S4InSr7 (P-3m1), (0001)-oriented surface / ML-r2SCAN+rVV10 / surface energy: 0.62 J/m^2